# Output of a DFT surrogate for possibly hypothetical materials

According to ML-r²SCAN, the (Co_Si + Si_Co) defect complex in Co2Si (space group P-3m1) (charge: 0) has a defect formation energy E_form of a closely spaced antisite pair of 1.49 eV.
According to ML-r²SCAN, the (Tl_S + S_Tl) defect complex in TlBiP2S7 (space group P2_1/c) (charge: 0) has a defect formation energy E_form of a closely spaced antisite pair of 2.52 eV.
At the ML-r²SCAN level, Ni and Sn on each other's sites in Ni2Sn3 (space group P63/mmc) (charge: 0) shows a defect formation energy E_form of a closely spaced antisite pair of 2.47 eV.
At the ML-r2SCAN+U level, the (Sc_Bi + Bi_Sc) defect complex in LaSc2BiO6 (space group P6_3cm) (charge: 0) shows a defect formation energy E_form of a closely spaced antisite pair of 0.81 eV.